## SiB$_3$Te$_4$P$_4$ in R$\bar{3}$m
ML-r²SCAN+D4 results
K$_0$: 33.4 GPa

## Hf$_4$AlGeC$_2$(20$\bar{2}$1) in P$\bar{6}$m2
ML-r²SCAN+rVV10 results
electron work function: 3.86 eV

## barium molybdate in I4$_1$/a, point defect Sr$_{\mathrm{Ba}}$
ML-r²SCAN with HSE06 band edges results
remark: further charges may be stable
E(+/0) - E$_{VBM}$: 0.87 eV

## SbO(AsO$_4$) in P2$_1$2$_1$2$_1$, point defect Si$_{\mathrm{Sb}}$
ML-hybrid DFT (HSE06) results
remark: further charges may be stable
E(0/-) - E$_{VBM}$: 1.51 eV

## β-gallia-structured Ga$_2$O$_3$(010)–La(111) interface
ML-r²SCAN+rVV10 with HSE06 band edges results
φ$_{Bn}$: 0.35 eV

## Cu2ZnSiSe3S in Cm
ML-hybrid DFT (HSE06) results
heat of formation: -0.58 eV per atom

## Mg$_8$FeAl$_{15}$O$_{32}$(0001) in R$\bar{3}$m
ML-DFT (r2SCAN) results
surface energy γ: 1.98 J m-2

## Cs$_2$Ag$_3$ZrF$_{12}$ in C2
ML-r²SCAN+rVV10 results
heat of formation: -2.52 eV per atom

## Ir$_5$GaSn$_3$ in P6$_3$/mcm, Ga/Sn site exchange, charge: 0
ML-DFT (r2SCAN) results
swap energy ΔE$_{swap}$ for two nearby atoms: 0.26 eV

## rhombohedral NbCaN2 in R-3m
ML-DFT (r2SCAN) results
heat of formation: -1.37 eV per atom

## amorphous As81Sr19 oxide
ML-hybrid DFT (HSE06) results
remark: a learned potential made the glass
estimated electronic gap counting tail states: 4.30 eV

## junction between β-Al$_{0.25}$In$_{0.25}$Ga$_{1.5}$O$_3$ and β-Al$_{0.75}$In$_{0.5}$Ga$_{0.75}$O$_3$ grown on β-Al$_{0.25}$In$_{0.5}$Ga$_{1.25}$O$_3$(010)
an ML model of a dielectric-dependent hybrid + spin-orbit coupling results
remark: this method failed a lab check
conduction band offset E$_c$(β-Al$_{0.75}$In$_{0.5}$Ga$_{0.75}$O$_3$) − E$_c$(β-Al$_{0.25}$In$_{0.25}$Ga$_{1.5}$O$_3$): 0.06 eV

## Al$_5$In$_3$IrF$_{21}$ in I$\bar{4}$
ML-DFT (r2SCAN) results
K$_0$: 37.8 GPa

## PbHfO3/KTa0.5Nb0.5O3 on PrScO3(001)
an ML model of a dielectric-dependent hybrid + spin-orbit coupling results
remark: this method failed a lab check
conduction band offset E$_c$(KTa$_{0.5}$Nb$_{0.5}$O$_3$) − E$_c$(PbHfO$_3$): -0.89 eV

## non-crystalline Al–Si–O–N (26 at.% Al, 12.2 at.% Si, 58.7 at.% O and 3.1 at.% N)
an ML model of a learned potential results
mass density: 2.72 g cm⁻³

## γ-tantalum oxynitride, point defect Ti$_{\mathrm{Ta}}$, in the growth regime where the defect forms most readily
ML-r²SCAN with HSE06 band edges results
remark: further charges may be stable
formation energy with the Fermi level at midgap: 1.60 eV

## CdInPS in R3m, point defect Gd$_{\mathrm{Cd}}$, in the growth regime where the defect forms most readily
ML-r²SCAN+rVV10 with HSE06 band edges results
remark: further charges may be stable
formation energy with the Fermi level at midgap: 0.95 eV

## SrNpNiSe$_3$O$_3$ in C2/c
ML-r²SCAN+U results
effective mass of electrons: 4.0 m0

## Mg$_3$RhIn in Cmcm
ML-DFT (r2SCAN) results
modulus of elasticity in shear: 32.8 GPa

## Ge3TeSe2 in P3m1, Te on Se's site
ML-DD-RSH-CAM results
remark: further charges may be stable
E(+/0) - E$_{VBM}$: 0.01 eV

## AgCr4Rh(CO)20(C2HNF2)3(CN)F2 in P1
ML-r²SCAN+rVV10 results
heat of formation: -0.79 eV per atom

## ScFeTe$_3$ in Pnma, T/K = 300
ML-DFT (r2SCAN) results
isotopically pure lattice thermal conductivity: 2.00 W/m·K

## CaB3O4(OH)3 in P21/c
ML-DFT (r2SCAN) results
heat of formation: -2.29 eV per atom

## Rb$_2$IrF$_6$ in P$\bar{3}$m1
ML-DFT (r2SCAN) results
effective mass of electrons: 27.3 m0

## TlYHgS3 in Cmcm
ML-r²SCAN+rVV10 results
remark: without LO-TO splitting
highest-frequency Γ mode without LO–TO splitting: 320 1/cm

## Sc$_8$ZnCd$_3$F$_{32}$ in P2$_1$/c, point defect Sc$_{\mathrm{i}}$
ML-r²SCAN with HSE06 band edges results
remark: further charges may be stable
E(0/-) - E$_{VBM}$: 7.27 eV

## ordered MgTe$_{0.5}$Se$_{0.5}$ in P3m1, point defect Fe$_{\mathrm{Mg}}$
ML-r²SCAN+rVV10 with HSE06 band edges results
remark: further charges may be stable
E(+/0) - E$_{VBM}$: 0.67 eV

## NpZrO3 in C2
ML-DFT (r2SCAN) results
remark: without LO-TO splitting
highest-frequency Γ mode without LO–TO splitting: 590 1/cm

## DyPt3Si2 in Imma
ML-DFT (r2SCAN) results
modulus of elasticity in shear: 61 GPa

## Fm$\bar{3}$m PbSe(100) covered by P$\bar{3}$m1 La$_2$O$_3$(0001)
ML-r²SCAN+rVV10 with HSE06 band edges results
valence band offset E$_v$(La$_2$O$_3$) − E$_v$(PbSe): -2.29 eV

## interface between ZrRu$_2$ and H-terminated diamond(110)
ML-r²SCAN with HSE06 band edges results
remark: this method failed a lab check
φ$_{Bn}$: 4.23 eV

## GeTa4S4 in Ibam, (110) surface
ML-r²SCAN+rVV10 results
surface energy γ: 0.31 J m-2